Calculated results with some random noise added

Task: estimate the approximate DFT (r2SCAN) result for Hf_i diffusion in wurtzite GaN (q=+2) (remark: In r2SCAN a form with the displaced host atom further from the guest, or the host further rearranged, lies up to 0.1 eV below the lowest compact form).
Answer: migration barrier within the (0 0 1) plane 1.9 eV

Q: What does approximate hybrid DFT (HSE06) give for a complex of a gallium monovacancy and a hydrogen interstitial defect in 3C-GaP (remark: v_Ga can rearrange into a lower defect)?
A: The binding energy of the complex (positive = bound) for V_Ga[-] + H_i[+] ⇌ (V_Ga–H_i)[0] is 2.44 eV.

Task: estimate the approximate hybrid DFT (HSE06) result for C on Al's site next to a vacancy of O in α-Al2O3 (R-3c) (remark: C_Al–v_O can rearrange into a lower defect).
Answer: binding energy of the complex (positive = bound) for neutral defects 2.03 eV

Q: What does approximate hybrid DFT (HSE06) give for N on O's site next to Y on Hf's site in HfO2 (Pca21) (remark: N_O–Y_Hf(+4) has rearranged away from the named sites; N_O–Y_Hf(+4) may not be converged; the host may rearrange around N_O(+7); N_O(+7) may not be converged; the host may rearrange around Y_Hf(+1))?
A: The binding energy of the complex (positive = bound) for Fermi level at the host's own trapped hole's level is -0.01 eV.

Task: estimate the approximate DFT (r2SCAN) result for vacancy-mediated antimony diffusion on the silicon sublattice in diamond-cubic Si (q=-1).
Answer: ΔEm for 3D migration 1.06 eV

Q: What does approximate hybrid DFT (HSE06) give for a complex of hafnium at the silicon position and a silicon monovacancy in alpha-quartz SiO2 (remark: a lower state of Hf_Si–v_Si(+1) may be missing; Hf_Si–v_Si can rearrange into a lower defect)?
A: The binding energy of the complex (positive = bound) for Hf_Si[0] + V_Si[0] + h⁺ ⇌ (Hf_Si–V_Si)[+] is 3.43 eV.

Q: What does approximate hybrid DFT (HSE06) give for a complex of aluminum at the silicon position and magnesium at the silicon position in 4H-SiC?
A: The (2-/3-) charge transition level above the VBM is 1.79 eV.

Task: estimate the approximate hybrid DFT (HSE06) result for Al on In's site next to C on O's site in bixbyite In2O3 (Ia-3) (remark: Al_In–C_O(+6) may not be converged; C_O(+6) may not be converged).
Answer: binding energy of the complex (positive = bound) for Al_In[0] + C_O[6+] ⇌ (Al_In–C_O)[6+] 1.59 eV

Task: estimate the approximate DFT (r2SCAN) result for Ti_i diffusion in β-Si3N4 (q=+2, unpaired electrons: 2).
Answer: ΔEm ([0 0 1] direction) 0.41 eV

Q: What does approximate hybrid DFT (HSE06) give for a complex of tin at the germanium position and a silicon monovacancy in zincblende SiGe (F-43m) (ordered mixed crystal)?
A: The (+/0) charge transition level above the VBM is 0.45 eV.

Q: What does approximate hybrid DFT (HSE06) give for a complex of a nitrogen monovacancy and a hydrogen interstitial defect in h-BN?
A: The binding energy of the complex (positive = bound) for V_N[+] + H_i[-] ⇌ (V_N–H_i)[0] is 2.96 eV.

Task: estimate the approximate hybrid DFT (HSE06) result for a complex of nitrogen at the oxygen position and nitrogen at the oxygen position in monoclinic ZrO2 (P21/c).
Answer: binding energy of the complex (positive = bound) for N_O[+] + N_O[+] ⇌ (N_O–N_O)[2+] 3.41 eV

Task: estimate the approximate hybrid DFT (HSE06) result for a complex of germanium at the aluminum position and germanium at the aluminum position in wurtzite AlN.
Answer: binding energy of the complex (positive = bound) for Ge_Al[+] + Ge_Al[+] ⇌ (Ge_Al–Ge_Al)[2+] -0.29 eV

Q: What does approximate hybrid DFT (HSE06) give for a complex of carbon at the sulfur position and a molybdenum monovacancy in 2H-MoS2 (P63/mmc) (remark: C_S–v_Mo can rearrange into a lower defect)?
A: The (0/-) charge transition level below the CBM is 0.55 eV.

Q: What does approximate hybrid DFT (HSE06) give for a complex of nitrogen at the oxygen position and tantalum at the hafnium position in HfZrO4 (Pc) (ordered mixed crystal)?
A: The binding energy of the complex (positive = bound) for N_O[-] + Ta_Hf[-] ⇌ (N_O–Ta_Hf)[2-] is -0.15 eV.

Q: What does approximate hybrid DFT (HSE06) give for La on Zr's site next to N on O's site in ZrSiO4 (I41/amd) (remark: La_Zr–N_O(+4) may not be converged; the host may rearrange around La_Zr–N_O(+4); N_O(+5) can rearrange into a lower defect; N_O(+5) may not be converged; the host may rearrange around N_O(+5))?
A: The binding energy of the complex (positive = bound) for La_Zr[-] + N_O[5+] ⇌ (La_Zr–N_O)[4+] is 1.1 eV.

Q: What does approximate hybrid DFT (HSE06) give for a complex of sodium at the magnesium position and a magnesium monovacancy in periclase (MgO)?
A: The binding energy of the complex (positive = bound) for neutral defects is 1.18 eV.

Task: estimate the approximate hybrid DFT (HSE06) result for a complex of magnesium at the gallium position and a gallium monovacancy in monoclinic Ga2O3 (remark: Mg_Ga–v_Ga(0) can rearrange into a lower defect; Mg_Ga–v_Ga can rearrange into a lower defect; v_Ga can rearrange into a lower defect).
Answer: binding energy of the complex (positive = bound) for neutral defects 0.46 eV

Task: estimate the approximate DFT (r2SCAN) result for vacancy-mediated selenium diffusion on the tellurium sublattice in zincblende ZnTe (q=0).
Answer: ΔEm for 3D migration 1.51 eV

Task: estimate the approximate hybrid DFT (HSE06) result for vacancy-mediated scandium diffusion on the zinc sublattice in zincblende ZnS (q=-1).
Answer: ΔEm for 3D migration 1.56 eV

Q: What does approximate hybrid DFT (HSE06) give for a complex of phosphorus on the indium site and zinc at the indium position in zincblende InP (F-43m)?
A: The (0/-) charge transition level above the VBM is 1.73 eV.

Task: estimate the approximate hybrid DFT (HSE06) result for As on B's site next to Be on B's site in cubic BAs (F-43m).
Answer: binding energy of the complex (positive = bound) for Fermi energy at the conduction band edge 0.13 eV

Task: estimate the approximate hybrid DFT (HSE06) result for a complex of hafnium at the indium position and an oxygen monovacancy in InGaZnO4 (P2/m) (ordered mixed crystal).
Answer: (3+/+) charge transition level above the VBM 2.45 eV

Q: What does approximate DFT (r2SCAN) give for Mn_i diffusion in rutile SnO2 (q=+2, unpaired electrons: 5)?
A: The ΔEm ([0 0 1] direction) is 0.04 eV.

Task: estimate the approximate hybrid DFT (HSE06) result for a complex of sulfur at the arsenic position and selenium at the arsenic position in cubic GaAs (remark: the host may rearrange around S_As–Se_As(0)).
Answer: (2+/0) charge transition level above the VBM 1.04 eV

Task: estimate the approximate DFT (r2SCAN) result for Ca_i diffusion in rhombohedral YOF (q=+2) (remark: In r2SCAN the search met a form with two or more host atoms on other elements' sites, 2.2 eV under the path's top).
Answer: ΔEm for 3D migration 4.19 eV

Q: What does approximate hybrid DFT (HSE06) give for Ga on Ge's site next to Si on Ge's site in rutile GeO2 (P42/mnm)?
A: The (+/0) charge transition level above the VBM is 0.31 eV.